# Approximate values from a learned model for materials that may not exist (not simulated directly)

- Cs2Ca2SbP (P4mm): ML-r2SCAN with spin–orbit coupling r2SCAN+SOC band gap 1.83 eV